Estimated by a model fitted to DFT

Compound	Case	Method	Result
β-Ga2O3	C interstitial [+2]	ML-estimated r2SCAN	diffusion barrier 1.36 eV
bixbyite Y2O3	complex of Ta occupying one Y site and F at an interstitial site at nearest-neighbour separation	ML-predicted HSE06	binding energy with the Fermi level at mid-gap 0.74 eV